These calculated values have been blurred a little, so none is exact.

Within approximate r2SCAN, the lowest energy found at a separation of 5.31 Å relative to the nearest-neighbor pair (charge state 0) for the (Al_Y–Al_Y) defect complex in cubic Y2O3 comes to 0.4 eV.
Going by approximate r2SCAN, the lowest energy found at a separation of 4.54 Å relative to the nearest-neighbor pair (charge state +1) for the (Sc_Hf–W_Hf) defect complex in baddeleyite-type HfO2 should be 0.17 eV.
With approximate r2SCAN, the lowest energy found at a separation of 5.67 Å relative to the nearest-neighbor pair (charge state +3) for As on Ga's site next to Sn on Ga's site in zinc-blende GaAs (F-43m) is -0.47 eV.
According to approximate r2SCAN, the lowest energy found at a separation of 4.3 Å relative to the nearest-neighbor pair (charge state -2) for N on O's site next to N on O's site in rutile GeO2 (P42/mnm) equals 0.0 eV.
What does approximate r2SCAN give for the lowest energy found at a separation of 4.41 Å relative to the nearest-neighbor pair (charge state +2) of the (As_Ge–As_Ge) defect complex in rutile GeO2? -0.16 eV.
In the approximate r2SCAN description of the (F_O–Sc_Hf) defect complex in ferroelectric orthorhombic HfO2, the lowest energy found at a separation of 4.34 Å relative to the nearest-neighbor pair (charge state 0) is about 0.20 eV.
For the (Ga_Mg–N_O) defect complex in rock-salt MgO, the approximate r2SCAN lowest energy found at a separation of 4.7 Å relative to the nearest-neighbor pair (charge state 0) is 0.98 eV.
Note on the (S_O–V_O) defect complex in B4 ZnO: lowest energy found at a separation of 4.56 Å relative to the nearest-neighbor pair (charge state +2) with approximate r2SCAN is 0.0 eV.
The value we adopt for the approximate r2SCAN lowest energy found at a separation of 3.85 Å relative to the nearest-neighbor pair (charge state -1) of the (Ge_Si–In_Si) defect complex in diamond cubic Si (Fd-3m) is 0.17 eV.
Going by approximate r2SCAN, the lowest energy found at a separation of 4.37 Å relative to the nearest-neighbor pair (charge state +1) for the (Ga_Al–Hf_Al) defect complex in wurtzite AlN (P6_3mc) should be 0.1 eV.
The table lists the approximate r2SCAN lowest energy found at a separation of 3.85 Å relative to the nearest-neighbor pair (charge state 0) for the (Ca_Al–Ge_Al) defect complex in alpha-Al2O3 (R-3c) as 0.26 eV.
The approximate r2SCAN functional places the lowest energy found at a separation of 4.0 Å relative to the nearest-neighbor pair (charge state +1) for the (Al_Y–F_O) defect complex in C-type Y2O3 at 0.85 eV.
The approximate r2SCAN result for the lowest energy found at a separation of 3.64 Å relative to the nearest-neighbor pair (charge state -2) of O on N's site next to a vacancy of Al in wurtzite AlN (P63mc) is 1.65 eV.
Turning to the (Ga_Ge–S_Ge) defect complex in diamond-cubic Ge, the approximate r2SCAN lowest energy found at a separation of 5.68 Å relative to the nearest-neighbor pair (charge state +1) amounts to 0.54 eV.
System: N on O's site next to N on O's site in HfSiO4 (I41/amd); functional: approximate r2SCAN; lowest energy found at a separation of 4.9 Å relative to the nearest-neighbor pair (charge state -2): about -0.1 eV.
In the case of the (Nb_W–V_S) defect complex in tungstenite (WS2) (P6_3/mmc), the lowest energy found at a separation of 5.06 Å relative to the nearest-neighbor pair (charge state -1) from approximate r2SCAN is 0.09 eV.
In this work, the lowest energy found at a separation of 4.52 Å relative to the nearest-neighbor pair (charge state -1) for the (Al_Si–Sn_Si) defect complex in diamond cubic Si at the approximate r2SCAN level is -0.1 eV.
